## Ga5Li3Mn5Ni5 in Pmmn
ML-DFT (r2SCAN) results
size of the spin polarisation at Fermi level: 0.5 %